ML estimates for possibly hypothetical materials (not simulated directly)

ML-r2SCAN+rVV10 run on ZrTe2–1L PtTe2 interface finished: energy per unit area to separate the interface into unrelaxed slabs = 0.3 J/m^2
ML-DFT-r2SCAN run on amorphous Si35S35Se30 (remark: a learned potential made the glass) finished: static dielectric constant = 5.2
ML-r2SCAN+U run on Cu2NiF8 (Pbcn) (remark: without LO-TO splitting) finished: top zone-centre optical mode = 622 cm^-1
ML-DFT-r2SCAN run on Np6Cr6Ni4Bi3Te15 (P63/mmc) finished: ħω_p (r²SCAN) = 1.3 eV
ML-r2SCAN with HSE06 band edges run on sodium lithium yttrium antimonide (NaLi2YSb2) (#164), Sb interstitial, in the growth that favours it most (remark: further charges may be stable) finished: midgap formation energy = 3.0 eV
ML-DFT-HSE06 run on a-Si0.49Mg0.22Y0.2La0.09O1.635 (remark: a learned potential made the glass) finished: predicted electronic band gap taking tail states into account = 5.7 eV
ML-r2SCAN+rVV10 run on Fm-3m AgBr(100) on Fm-3m VN(100) (remark: this method failed a lab check) finished: work of separation (WoS) = 0.9 J/m^2
ML-r2SCAN+rVV10 run on In (001) (I4/mmm) grown on SnWO4 (010) (Pnna) (remark: this method failed a lab check) finished: work of separation (WoS) = 0.4 J/m^2